Machine-learning estimates, not calculations

| Crystal | Functional | Remark | Work of separation [J/m²] |
|---|---|---|---|
| Si-ended Ti3SiC2 (0001) with a Cu3Au (111) overlayer | ML-r²SCAN+rVV10 | this method has passed no lab check, and failed one on pairs that react | 3 |
| trigonal Ta2C (01-11) covered by monoclinic TaSb2 (10-1) | ML-r²SCAN+rVV10 | - | 1.9 |
| rhombohedral MoS2 (0001) covered by rhombohedral KLaO2 (0001) | ML-r²SCAN+rVV10 | - | 0.3 |
| β-BaCu4S3 (010) covered by rock-salt NdS (100) | ML-r²SCAN+rVV10 | this method failed a lab check: work of separation | 0.8 |
| cubic Mg3NF3 (100) covered by fcc Rh (100) | ML-r²SCAN+rVV10 | this method failed a lab check: work of separation | 1.7 |
| rhombohedral ScAlCO (01-12) covered by rhombohedral NaHF2 (01-12) | ML-r²SCAN+rVV10 | - | 0.8 |
| CsCl-type HoHg (100) covered by cubic ScS (100) | ML-r²SCAN+rVV10 | - | 1.9 |
| Fm-3m PtIn2(110) on P-62m Pd2Ge(10-10) | ML-r²SCAN+rVV10 | - | 2.3 |